Compound; Space group; Method; Remark; Result
Ge₀.₃₈Si₀.₀₉Se₀.₅₃ glass; -; ML-r2SCAN+D3; a learned potential made the glass; energy of formation (E_form) -0.18 eV/atom
Mn₆Co₄Hf; I4̄2m; ML-DFT (r2SCAN); -; enthalpy of formation -0.06 eV/atom
LaSc₃B₄O₁₂; R32; ML-hybrid DFT (HSE06); -; static dielectric constant ε0 14.8
Al₀.₈₆P₀.₁₄ glass; -; ML-DFT (r2SCAN); "a learned potential made the glass; the modulus is about 15% above a fully relaxed glass's"; Young modulus 85 GPa
In0.0625Al0.5Ga0.4375As/In0.9375Al0.0625As0.25P0.75 on GaAs(001); -; ML-HSE06+SOC; this method failed a lab check; conduction-band edge of In₀.₉₃₇₅Al₀.₀₆₂₅As₀.₂₅P₀.₇₅ above that of In₀.₀₆₂₅Al₀.₅Ga₀.₄₃₇₅As -0.55 eV
Ni(111) on SrVO3(110) (cubic perovskite structure); -; ML-r2SCAN+rVV10; this method failed a lab check; separation work 1.45 J m⁻²
Ta₀.₅Mg₀.₄₃Al₀.₀₇O₁.₇₈ glass; -; ML-r2SCAN+rVV10; a learned potential made the glass; formation energy relative to the pure elements -3.05 eV/atom
V₃YO₉; P2₁/m; ML-DFT (r2SCAN); without LO-TO splitting; maximum zone-center phonon frequency (no LO-TO splitting) 1026 cm-1
ScZrInGa; P4mm; ML-DFT (r2SCAN); -; modulus of rigidity 43.5 GPa
Bi₃Ba₂KO₉; P3̄m1; ML-DFT (r2SCAN); -; modulus of rigidity 74 GPa
Zr₄LiTe₈; R3̄m; ML-r2SCAN+rVV10; -; predicted bandgap 0.00 eV
PbSnO₃–PbSn₀.₂₅Zr₀.₇₅O₃ heterointerface, coherently strained to (001)-oriented BaTiO₃; -; an ML model of a dielectric-dependent hybrid+SOC; this method failed a lab check; valence-band edge of PbSnO₃ above that of PbZr₀.₇₅Sn₀.₂₅O₃ -0.19 eV